Surrogate-model predictions

1. silicon, Au on Si's site next to interstitial N: ML-HSE06 (remark: shallow levels aren't counted) +1/0 thermodynamic level (from VBM) 0.13 eV
2. wurtzite AlN (space group P63mc), P on N's site next to interstitial Li: ML-predicted HSE06 (remark: shallow levels aren't counted) +1/-1 level relative to the VBM 5.3 eV
3. α-quartz SiO2, F_i interstitial beside the silicon vacancy: surrogate HSE06 (remark: shallow levels aren't counted) thermodynamic +1/0 level above the valence band 1.54 eV
4. rhombohedral perovskite LaAlO3, nearest-neighbor pair of tin replacing an aluminum atom and substitutional lanthanum on the aluminum sublattice: ML-estimated HSE06 (remark: shallow levels aren't counted) transition level above valence band (+3/+2) 0.19 eV